O8 Si1 Ti1 Zn4 in P-1, #2 by ML-r²SCAN, without spin-orbit coupling, over all directions → electron band mass 0.7 m_0
TiSi (210) deposited on TmOI (001), lattice match 2 by ML-r²SCAN+rVV10 with HSE06 band edges (remark: this method failed a lab check; 4f levels left out) → Schottky barrier height for electrons 1.2 eV
1L PtTe2/Mg (10-10) by ML-r²SCAN+rVV10 → unrelaxed interfacial cleavage energy 0.8 J/m²
In2 Mg2 S5 in P-1, #2, S self-interstitial, at the chemical potential limit most favorable to the defect by ML-r²SCAN+rVV10 with HSE06 band edges (remark: further charges may be stable) → midgap formation energy 1.2 eV
amorphous Be0.9Si0.1O1.1 on 4H-SiC by ML-r²SCAN with hybrid band edges (remark: a learned potential made the glass; this method failed a lab check) → conduction band offset Ec(Be0.9Si0.1O1.1) − Ec(4H-SiC) 2.2 eV
Ti5Mn4 in P-3m1, (11-20) surface by ML-DFT (r2SCAN) → *H2O adsorption energy ΔE from r2SCAN -1.0 eV
SrNbO3 (100) deposited on Sr2Ta2O7 (010) by ML-r²SCAN+rVV10 with HSE06 band edges (remark: this method failed a lab check) → Schottky barrier height for electrons -0.1 eV
NaTa3O8 in C2/c, interstitial Na, in the growth that favours it most by ML-r²SCAN with HSE06 band edges (remark: further charges may be stable) → midgap formation energy -0.7 eV
O solute in Au at 650 K by ML-DFT (r2SCAN) → segregation free energy at grain boundaries (ΔF_seg) -0.4 eV
BiAl0.25Sc0.75O3/KTaO3 on CaTiO3(001) by an ML model of a dielectric-dependent hybrid + SOC (remark: this method failed a lab check) → conduction band offset Ec(KTaO3) − Ec(BiAl0.25Sc0.75O3) -0.7 eV
Al3 Fe4 Mo4 Nb12 Si9 in Pmm2, #25, (0 0 1)-oriented surface by ML-DFT (r2SCAN) → WF 4.1 eV
C16H12ClNO3 in P-1, #2 by ML-r²SCAN+rVV10 → predicted bandgap 2.6 eV